Predictions of a model fitted to DFT for possibly hypothetical materials

Calculations on SrGe$_{4}$As$_{4}$Pb$_{3}$S$_{18}$ (R-3m) (at 300 kelvin) with ML-r²SCAN+rVV10 yield a heat-capacity-weighted phonon–phonon linewidth in per cent of frequency of 5.6.
With ML-r²SCAN+rVV10, we obtain for Au$_{3}$KS$_{2}$ (P-3m1) (at 300 kelvin) a heat-capacity-weighted phonon–phonon linewidth in per cent of frequency of 5.9.